Surrogate-model predictions for known or invented materials (not calculations):

compound	space group	functional	modulus of rigidity [GPa]
orthorhombic MnAl2TeO8	Cmmm	ML-r²SCAN+U	140
monoclinic La8RuPd2C	P2/m	ML-r²SCAN	14